Crystal  Space group  Functional  Remark  Result
non-crystalline (ZnO)0.51(GeO2)0.34(SiO2)0.15  -  ML-r2SCAN+rVV10  a learned potential made the glass  formation energy -1.89 eV/atom
cubic LaCd(110) on top of rhombohedral Bi2Te2S(0001)  -  ML-r2SCAN+rVV10 with HSE06 band edges  this method failed a lab check  electron barrier -0.70 eV
bilayer Bi3Se4  -  ML-r2SCAN+rVV10  this method failed a lab check  work of separation 0.315 J/m²
orthorhombic Cd2Ge  Cmcm, #63  ML-r²SCAN  -  estimated band gap 0.00 eV